ML-r2SCAN predicts that NbV₅Mo₄ [P4/mmm] has a minimum Drude plasma frequency over polarization directions of 5.35 eV.
ML-r2SCAN gives MgCo₂S₂ [I4/mmm] a minimum Drude plasma frequency over polarization directions of 0.95 eV.
ML-r2SCAN gives NiIrSb2 [C222] a minimum Drude plasma frequency over polarization directions of 3.97 eV.
ML-r2SCAN gives CaMg₅Sn₆ [Immm] a minimum Drude plasma frequency over polarization directions of 6.28 eV.
ML-r2SCAN gives Eu2Pd5B4 [Fmmm] a minimum Drude plasma frequency over polarization directions of 2.15 eV.
ML-r2SCAN gives Mg₅Zn₁₀IrRu₂ [C2/m] a minimum Drude plasma frequency over polarization directions of 2.92 eV.
ML-r2SCAN gives Sr₂Cu₄SbAs₃ [P4̄m2] a minimum Drude plasma frequency over polarization directions of 1.88 eV.
ML-r2SCAN predicts that SrLa3Ga3Fe3Si4 [Cm] has a minimum Drude plasma frequency over polarization directions of 1.32 eV.